Neural-network predictions for real and hypothetical materials

| crystal | symmetry | method | high-frequency dielectric constant |
|---|---|---|---|
| Ba3SrRhO6 | R3 | ML-PBEsol+U | 6.1 |